At the ML-DFT (r2SCAN) level, Y4La2In5 (P2/m) shows a wavelength (dip in reflectance) of 531 nm.
According to ML-DFT (r2SCAN), Os3Ca2B5 (C2, No. 5) has a wavelength (dip in reflectance) of 584 nm.
At the ML-DFT (r2SCAN) level, La2Pd2Zn (Immm) shows a wavelength (dip in reflectance) of 424 nm.
At the ML-DFT (r2SCAN) level, Ca2Sr (Fd-3m, No. 227) shows a wavelength (dip in reflectance) of 484 nm.
At the ML-DFT (r2SCAN) level, Rh4AlMg2Ge3 (P-4m2, No. 115) shows a wavelength (dip in reflectance) of 541 nm.
According to ML-DFT (r2SCAN), Nb2HfLaN5 (P42/mcm, No. 132) has a wavelength (dip in reflectance) of 646 nm.
According to ML-DFT (r2SCAN), Be5Pt (F-43m, No. 216) has a wavelength (dip in reflectance) of 445 nm.
According to ML-r2SCAN+rVV10, InLa2Sb4 (P-4m2, No. 115) has a wavelength (dip in reflectance) of 654 nm.
According to ML-DFT (r2SCAN), Ta7V7Re (P1) has a wavelength (dip in reflectance) of 506 nm.
According to ML-DFT (r2SCAN), In2Pd3Ba2 (C2/m, No. 12) has a wavelength (dip in reflectance) of 461 nm.
At the ML-DFT (r2SCAN) level, RhNiZr2 (P4/mmm, No. 123) shows a wavelength (dip in reflectance) of 479 nm.
According to ML-DFT (r2SCAN), Sn3NiV12 (Pmmm, No. 47) has a wavelength (dip in reflectance) of 456 nm.